Rough figures, taken from calculations and perturbed at random

Calculations on Mo in interstitial configuration carrying total charge +2 in LaAlO3 (rhombohedral, unpaired electrons: 4) with approximate r2SCAN (remark: If the spin changes on the way, to 2 unpaired electrons, the barrier in r2SCAN could be as low as 0.89 eV; If the spin changes on the way, to 2 unpaired electrons, the barrier in HSE06 could be as low as 0.89 eV; If the spin changes on the way, to 0 unpaired electrons, the barrier in r2SCAN in the smaller cell could be as low as 1.03 eV; In r2SCAN, in the smaller cell, this record's own spin lies at only 1.24 eV at the highest saddle of the path with 0 unpaired electrons) yield a migration barrier (in all three dimensions) of 1.92 eV. With approximate r2SCAN, we obtain for Ni atom at an interstitial site in the 0 charge state in zinc-blende GaAs a migration energy (in all three dimensions) of 0.24 eV. With approximate r2SCAN, we obtain for Sc on the Ga site paired with a Ga vacancy carrying total charge -3 in GaP in F-43m (zinc-blende) a migration barrier (in all three dimensions) of 2.29 eV. With approximate HSE06, we obtain for Co_i [+1] in BeO in P63mc (wurtzite, unpaired electrons: 2) a migration energy (within the (0 0 1) plane) of 0.85 eV. With approximate r2SCAN, we obtain for the interstitial H atom, q = +1 in wurtzite GaN an activation energy for migration (within the (0 0 1) plane) of 0.88 eV. With approximate r2SCAN, we obtain for Sc(Zn) diffusing via V(Zn) [-1] in zinc-blende ZnS a migration enthalpy (in all three dimensions) of 1.28 eV. With approximate r²SCAN, we obtain for vanadium hopping between interstitial positions in wurtzite zinc oxide in No. 186 (+3 charge state, unpaired electrons: 2) (remark: In r2SCAN a form with the displaced host atom further from the guest, or the host further rearranged, lies up to 0.3 eV below the lowest compact form) an E$_{mig}$ for 3D diffusion of 1.18 eV. Calculations on migration of interstitial Be in Si in Fd-3m (diamond-cubic, charge +2) with approximate HSE06 (remark: The lowest form's or the saddle's largest moves, in the smaller cell and then in HSE06, add up to over 0.8 Å, so HSE06's value is less sure) yield a migration barrier (in all three dimensions) of 0.45 eV. With approximate r2SCAN, we obtain for the W interstitial, q = +2 in Cu2O (cuprite) (remark: At the lowest form or the saddle a carrier is only weakly bound, and spreads over much of the supercell; The lowest form's or the saddle's largest moves, in the smaller cell and then in HSE06, add up to over 0.8 Å, so HSE06's value is less sure) a migration barrier (in all three dimensions) of 1.01 eV. Calculations on the Sn_Ti–V_Ti complex with charge -4 in TiO2 in P42/mnm (rutile) with approximate r2SCAN yield a diffusion barrier (along [0 0 1]) of 1.98 eV. Calculations on the interstitial Ag atom with charge +1 in zinc-blende CdTe with approximate HSE06 yield a migration barrier (in all three dimensions) of 0.56 eV. With approximate r2SCAN, we obtain for Cu_i^+2 in SnO2 in P42/mnm (rutile, unpaired electrons: 1) a diffusion barrier (along [0 0 1]) of 0.38 eV.